Estimates for ideal, clean interfaces

crystal & method & remark & result \\
\hline
Pm-3m YAg(100) on I4/mmm TiGa3(001) & ML-estimated r2SCAN+rVV10 & - & work of interfacial separation 3.03 J/m² \\
MgB-terminated aluminium diboride-type MgB2(10−14) with a Ca(001) overlayer & ML-estimated r2SCAN+rVV10 & this method has passed no lab check, and failed one on pairs that react & work of separation (WoS) 1.87 J/m² \\
LaZn(111) on BaTe3(101) & ML-estimated r2SCAN+rVV10 & this method failed a lab check: work of separation & work of interfacial separation 2.42 J/m² \\
CaSe(100) on AlAs(110) & ML-estimated r2SCAN+rVV10 & - & work of interfacial separation 0.33 J/m² \\
Pm-3m TmIn3(110) on P3121 BeF2(10-11) & ML-estimated r2SCAN+rVV10 & this method failed a lab check: work of separation & work of interfacial separation 0.99 J/m² \\
Pnma GeSe(100) on P-3m1 La2O3(0001) & ML-estimated r2SCAN+rVV10 & - & work of interfacial separation 0.53 J/m² \\
α-MoB-type WB(112) with a Rh(001) overlayer & ML-estimated r2SCAN+rVV10 & this method has passed no lab check, and failed one on pairs that react & work of separation (WoS) 5.05 J/m² \\
Pd7Se4(010) on TaAs(103) & ML-estimated r2SCAN+rVV10 & - & work of interfacial separation 1.89 J/m² \\